{"compound": "monoclinic PrHo3S6", "space_group": "No. 11", "method": "ML-r2SCAN+rVV10", "remark": "without LO-TO splitting", "highest phonon wavenumber at q = 0 (without LO–TO splitting) [cm-1]": 345}
{"compound": "hexagonal titanium tin carbide", "space_group": "No. 194", "method": "ML-DFT-r2SCAN", "remark": "without LO-TO splitting", "highest phonon wavenumber at q = 0 (without LO–TO splitting) [cm-1]": 626}
{"compound": "samsonite (Ag4MnSb2S6)", "method": "ML-r2SCAN+rVV10", "remark": "without LO-TO splitting", "highest phonon wavenumber at q = 0 (without LO–TO splitting) [cm-1]": 338}
{"compound": "monoclinic bismuth sulfide", "space_group": "No. 3", "method": "ML-r2SCAN+rVV10", "remark": "without LO-TO splitting", "highest phonon wavenumber at q = 0 (without LO–TO splitting) [cm-1]": 296}
{"compound": "Ag2CdO4", "space_group": "I41/a", "method": "ML-DFT-r2SCAN", "remark": "without LO-TO splitting", "highest phonon wavenumber at q = 0 (without LO–TO splitting) [cm-1]": 616}
{"compound": "triclinic Gd7NiI12", "space_group": "No. 1", "method": "ML-r2SCAN+rVV10", "remark": "without LO-TO splitting", "highest phonon wavenumber at q = 0 (without LO–TO splitting) [cm-1]": 203}
{"compound": "triclinic ScAgW2O8", "space_group": "No. 1", "method": "ML-DFT-r2SCAN", "remark": "without LO-TO splitting", "highest phonon wavenumber at q = 0 (without LO–TO splitting) [cm-1]": 932}
{"compound": "rhombohedral TiSn2OsO6", "space_group": "No. 160", "method": "ML-DFT-HSE06", "remark": "without LO-TO splitting", "highest phonon wavenumber at q = 0 (without LO–TO splitting) [cm-1]": 770}
{"compound": "monoclinic Rb2MgCdO3", "space_group": "No. 14", "method": "ML-DFT-r2SCAN", "remark": "without LO-TO splitting", "highest phonon wavenumber at q = 0 (without LO–TO splitting) [cm-1]": 608}
{"compound": "monoclinic RbVI6", "space_group": "No. 15", "method": "ML-r2SCAN+rVV10", "remark": "without LO-TO splitting", "highest phonon wavenumber at q = 0 (without LO–TO splitting) [cm-1]": 215}
{"compound": "TiSi", "space_group": "P213", "method": "ML-DFT-r2SCAN", "remark": "without LO-TO splitting", "highest phonon wavenumber at q = 0 (without LO–TO splitting) [cm-1]": 405}
{"compound": "triclinic Cu3Si2Bi3", "space_group": "No. 1", "method": "ML-r2SCAN+rVV10", "remark": "without LO-TO splitting", "highest phonon wavenumber at q = 0 (without LO–TO splitting) [cm-1]": 365}
{"compound": "monoclinic Pb2PdF6", "space_group": "No. 14", "method": "ML-r2SCAN+rVV10", "remark": "without LO-TO splitting", "highest phonon wavenumber at q = 0 (without LO–TO splitting) [cm-1]": 493}
{"compound": "monoclinic CoMn2SiO4", "space_group": "No. 8", "method": "ML-r2SCAN+U", "remark": "without LO-TO splitting", "highest phonon wavenumber at q = 0 (without LO–TO splitting) [cm-1]": 907}
{"compound": "triclinic C28H28O2P2", "space_group": "No. 2", "method": "ML-DFT-r2SCAN", "remark": "without LO-TO splitting", "highest phonon wavenumber at q = 0 (without LO–TO splitting) [cm-1]": 3251}
{"compound": "triclinic Mg10Al2GeP10", "space_group": "No. 2", "method": "ML-DFT-r2SCAN", "remark": "without LO-TO splitting", "highest phonon wavenumber at q = 0 (without LO–TO splitting) [cm-1]": 436}
{"compound": "monoclinic Y4Hf2Ta4Ga2O23", "space_group": "No. 12", "method": "ML-DFT-r2SCAN", "remark": "without LO-TO splitting", "highest phonon wavenumber at q = 0 (without LO–TO splitting) [cm-1]": 851}
{"compound": "GdC6N9", "space_group": "Cmcm", "method": "ML-DFT-r2SCAN", "remark": "without LO-TO splitting", "highest phonon wavenumber at q = 0 (without LO–TO splitting) [cm-1]": 2473}
{"compound": "orthorhombic C14H8Br2O2", "space_group": "No. 18", "method": "ML-PBE0", "remark": "without LO-TO splitting", "highest phonon wavenumber at q = 0 (without LO–TO splitting) [cm-1]": 3177}
{"compound": "Sr2LaMgV5RhO16", "space_group": "Cm", "method": "ML-DFT-r2SCAN", "remark": "without LO-TO splitting", "highest phonon wavenumber at q = 0 (without LO–TO splitting) [cm-1]": 809}
{"compound": "rhombohedral MgCuGe", "space_group": "No. 146", "method": "ML-DFT-r2SCAN", "remark": "without LO-TO splitting", "highest phonon wavenumber at q = 0 (without LO–TO splitting) [cm-1]": 270}
{"compound": "monoclinic HgNiSi2Sb3P", "space_group": "No. 7", "method": "ML-r2SCANh", "remark": "without LO-TO splitting", "highest phonon wavenumber at q = 0 (without LO–TO splitting) [cm-1]": 438}
{"compound": "trigonal V2PdC2", "space_group": "No. 164", "method": "ML-DFT-HSE06", "remark": "without LO-TO splitting", "highest phonon wavenumber at q = 0 (without LO–TO splitting) [cm-1]": 810}
{"compound": "Zn3O2S", "space_group": "P42/mnm", "method": "ML-r2SCAN+U", "remark": "without LO-TO splitting", "highest phonon wavenumber at q = 0 (without LO–TO splitting) [cm-1]": 551}
{"compound": "orthorhombic Sc3Zn4Te7Se", "space_group": "No. 65", "method": "ML-r2SCAN+rVV10", "remark": "without LO-TO splitting", "highest phonon wavenumber at q = 0 (without LO–TO splitting) [cm-1]": 246}
{"compound": "orthorhombic MgP6N12H4", "space_group": "No. 64", "method": "ML-DFT-r2SCAN", "remark": "without LO-TO splitting", "highest phonon wavenumber at q = 0 (without LO–TO splitting) [cm-1]": 3364}
{"compound": "tetragonal Ca2ZnWO6", "space_group": "No. 87", "method": "ML-DFT-HSE06", "remark": "without LO-TO splitting", "highest phonon wavenumber at q = 0 (without LO–TO splitting) [cm-1]": 851}
{"compound": "orthorhombic ordered Mg0.5Cd0.5O", "space_group": "No. 63", "method": "ML-DFT-r2SCAN", "remark": "without LO-TO splitting", "highest phonon wavenumber at q = 0 (without LO–TO splitting) [cm-1]": 579}
{"compound": "hexagonal Rb3Sb2Br9", "space_group": "No. 194", "method": "ML-r2SCAN+U+rVV10", "remark": "without LO-TO splitting", "highest phonon wavenumber at q = 0 (without LO–TO splitting) [cm-1]": 216}
{"compound": "trigonal Cs2RuF6", "space_group": "No. 164", "method": "ML-DFT-r2SCAN", "remark": "without LO-TO splitting", "highest phonon wavenumber at q = 0 (without LO–TO splitting) [cm-1]": 585}
{"compound": "orthorhombic CaThO3", "space_group": "No. 74", "method": "ML-DFT-r2SCAN", "remark": "without LO-TO splitting", "highest phonon wavenumber at q = 0 (without LO–TO splitting) [cm-1]": 620}
{"compound": "tetragonal ordered CaTe0.75S0.25", "space_group": "No. 123", "method": "ML-r2SCAN+rVV10", "remark": "without LO-TO splitting", "highest phonon wavenumber at q = 0 (without LO–TO splitting) [cm-1]": 244}